Estimated by a model fitted to DFT

Task: estimate the ML-predicted r2SCAN+rVV10 result for the monoclinic Li3TaO4(001)/cubic PbSe(100) interface.
Answer: W_sep 0.58 J/m²